Surrogate-model predictions

ML-estimated r2SCAN+rVV10 gives Cd(0001) on IrO2(101) (rutile structure) (remark: this method has passed no lab check, and failed one on pairs that react) a work of separation of 1.7 J/m².

ML-estimated r2SCAN+rVV10 gives the Pm-3m NdHg(111)/P4/mmm FePt(001) interface a work of separation of 3.33 J/m².

ML-estimated r2SCAN+rVV10 predicts that Fm-3m Pt(111) on I4/mcm W5Si3(110) has a work of separation of 5.17 J/m².

ML-estimated r2SCAN+rVV10 gives the P63/mmc Lu(10-10)/Pm-3m HoRh(110) interface a work of separation of 2.84 J/m².